{"formula": "TlFe3In6SiTe13", "sg": "P1", "case": "(012) surface", "xc": "ML-r2SCAN+rVV10", "surface energy [J/m²]": 0.37}
{"formula": "V2Pd8Si", "sg": "Immm", "case": "(001) surface plane", "xc": "ML-r2SCAN", "surface energy [J/m²]": 1.63}